Estimates for ideal, clean interfaces

[estimated r²SCAN+rVV10] film of In(001) [I4/mmm] on KSnAs(101̄0) [P6₃mc] (remark: this method failed a lab check: work of separation): work of separation = 0.82 J/m²